Learned estimates of DFT results for materials that may not exist:

With ML-r2SCAN, we obtain for Sr2ErCoO6 (P21/c) a shear modulus of 71 GPa.